Compound; Space group; Case; Method; Remark; Result
Tb₂Co₂In; Cmmm, #65; -; ML-r²SCAN, from the Fermi surface; -; mean plasma frequency 3.15 eV
SrO2; C2/c; N on O's site; ML-r²SCAN with HSE06 band edges; further charges may be stable; transition level above valence band (0/-1) 3.09 eV